Properties predicted by machine learning for real and hypothetical materials (not simulated directly).

| Formula | Space group | Method | Energy-harvesting figure of merit FOM_max [GPa] |
|---|---|---|---|
| KCa2(BO3)Cl2 | R32 | ML-r2SCAN | 0.59 |
| CsSbB2O6 | Cc, No. 9 | ML-r2SCAN | 1.10 |
| BaSi6N8 | Imm2, No. 44 | ML-r2SCAN | 3.67 |
| CsRb2VTe4 | P2_12_12_1, No. 19 | ML-r2SCAN | 0.12 |
| BPSe3S | P1, No. 1 | ML-r2SCAN+rVV10 and r2SCAN | 0.59 |
| SnLa2O3F2 | P31m, No. 157 | ML-r2SCAN | 5.69 |
| AgFe3O5 | Pna2_1, No. 33 | ML-r2SCAN | 1.57 |
| Ag3SeI | R3, No. 146 | ML-r2SCAN | 0.73 |
| MnIn2SeS3 | P1, No. 1 | ML-r2SCAN and HSE06 | 1.13 |
| MgCrGe(PO4)3 | R3c, No. 161 | ML-r2SCAN+U and HSE06 | 0.21 |
| Ag3Al2GaS6 | C2, No. 5 | ML-r2SCAN+rVV10 and r2SCAN | 2.01 |
| Rb2Sr2(CO3)3 | I2_13, No. 199 | ML-r2SCAN | 0.03 |
| Cu2HgSiTe2S2 | C2, No. 5 | ML-r2SCAN | 1.22 |
| Y2ScInS6 | R3 | ML-r2SCAN | 0.54 |
| SrNi2V2O8 | I4_1cd, No. 110 | ML-r2SCAN+U and HSE06 | 0.36 |
| MgTeAs2 | I-42d, No. 122 | ML-r2SCAN+rVV10 and r2SCAN | 0.03 |
| ordered ZrS2.5Te0.5 | Aem2, No. 39 | ML-r2SCAN+rVV10 and r2SCAN | 0.27 |
| Li10B14O25Br2 | F23, No. 196 | ML-r2SCAN | 0.28 |
| NaGaGe | F-43m, No. 216 | ML-r2SCAN | 0.43 |
| VRe2O9 | Cmc2_1, No. 36 | ML-r2SCAN+U+rVV10 and HSE06 | 0.85 |
| CsBaPaO4 | I4mm | ML-r2SCAN | 1.72 |
| SrZn2V2O8 | I4_1cd, No. 110 | ML-r2SCAN+U and HSE06 | 0.49 |
| Bi(CO3)F | P-62m | ML-r2SCAN | 14.34 |
| Ho3CuSnSe7 | P63 | ML-r2SCAN | 2.47 |